Approximate values: calculated results with some random noise added.

Approximate r²SCAN+rVV10 with HSE06 band edges electron barrier from the bottom layer into the top layer for a PbO/BiITe van der Waals heterostructure: about 2.53 eV.
[approximate r²SCAN+rVV10 with HSE06 band edges] The electron barrier from the bottom layer into the top layer for Bi2Te3 on SnS (remark: unreliable, as it has next to no gap) is about -2.35 eV.
Approximate r²SCAN+rVV10 with HSE06 band edges puts the electron barrier from the bottom layer into the top layer for a HfSeS/WS2 van der Waals heterostructure at about -1.21 eV.
Approximate r²SCAN+rVV10 with HSE06 band edges electron barrier from the bottom layer into the top layer for MoSSe on GaGeTe: 0.15 eV.
For the electron barrier from the bottom layer into the top layer of a MoSe2/GaS van der Waals heterostructure, approximate r²SCAN+rVV10 with HSE06 band edges yields about -0.87 eV.
Modelling a W0.75Mo0.25S2/MoSeS van der Waals heterostructure with approximate r²SCAN+rVV10 with HSE06 band edges, one finds that the electron barrier from the bottom layer into the top layer is 0.12 eV.
Based on approximate r²SCAN+rVV10 with HSE06 band edges, the electron barrier from the bottom layer into the top layer for an InSe/HfNBr van der Waals heterostructure is estimated at 0.08 eV.
The approximate r²SCAN+rVV10 with HSE06 band edges number for the electron barrier from the bottom layer into the top layer of a CH/SnS van der Waals heterostructure is 1.43 eV.
For the electron barrier from the bottom layer into the top layer for MgAl2Se4 on WSi2N4, the approximate r²SCAN+rVV10 with HSE06 band edges value is -0.48 eV.
Within approximate r²SCAN+rVV10 with HSE06 band edges, the electron barrier from the bottom layer into the top layer for a PtSTe/HfSe2 van der Waals heterostructure comes to about 0.38 eV.
For a Cu2WS4/GaS van der Waals heterostructure, the approximate r²SCAN+rVV10 with HSE06 band edges electron barrier from the bottom layer into the top layer is -0.1 eV.
The approximate r²SCAN+rVV10 with HSE06 band edges number for the electron barrier from the bottom layer into the top layer of an In2Se3-oct/GeI2 van der Waals heterostructure is -1.18 eV.
Checked the approximate r²SCAN+rVV10 with HSE06 band edges electron barrier from the bottom layer into the top layer for a TeO2/WSe2 van der Waals heterostructure and got 0.65 eV.
Approximate r²SCAN+rVV10 with HSE06 band edges predicts the electron barrier from the bottom layer into the top layer for ZrSe2 on Mo0.5W0.5Te2 (remark: unreliable, as it has next to no gap) to be -0.84 eV.
The table lists the approximate r²SCAN+rVV10 with HSE06 band edges electron barrier from the bottom layer into the top layer for a WTeSe/Bi2Se3 van der Waals heterostructure (remark: unreliable, as it has next to no gap) as about 1.2 eV.
The electron barrier from the bottom layer into the top layer obtained with approximate r²SCAN+rVV10 with HSE06 band edges for a WTe2/PtS2 van der Waals heterostructure is about 0.32 eV.
The electron barrier from the bottom layer into the top layer obtained with approximate r²SCAN+rVV10 with HSE06 band edges for a MoTeSe/GaS van der Waals heterostructure is -0.76 eV.
Checked the approximate r²SCAN+rVV10 with HSE06 band edges electron barrier from the bottom layer into the top layer for a WSeS/MoSSe van der Waals heterostructure and got -0.4 eV.
